# Output of a DFT surrogate for known or invented materials (not calculations)

We ran ML-r²SCAN on YRh2Ge2 (I4/mmm) and found that its mean linear thermal expansion at 300 K is 10 ppm/K.
We ran ML-r²SCAN on amorphous W40H26C34 at 2.053 g/cm³ (remark: a learned potential made the glass) and found that its static dielectric constant is 14.
We ran ML-HSE06+SOC on the interface of Hg0.375Zn0.625Te with CdSe0.75Te0.25 on GaSb(001) (remark: this method failed a lab check) and found that its electron barrier from the first layer into the second is -0.5 eV.
When Bi and Sr on each other's sites in rhombohedral Bi2Se6Sr3 (R-3m) (charge: 0) is calculated with ML-r2SCAN+rVV10, the energy to exchange two nearby atoms is 0.4 eV.
When hexagonal CsFe2Nb4O15Ta (P6_3/mmc) is calculated with ML-r²SCAN, the mean linear thermal expansion at 300 K is 6 ppm/K.
We ran ML-r²SCAN on hexagonal O6Pa2Sr (P6_3/mcm) and found that its static permittivity is 20.
We ran ML-r²SCAN on La3ThP4Zr12 (Cmc21) and found that its bulk modulus is 91 GPa.
When orthorhombic YF3(010) on top of tetragonal BaTiO3(110), fit 2 is calculated with ML-r2SCAN+rVV10 with HSE06 band edges, the valence offset (film less substrate) is -3.3 eV.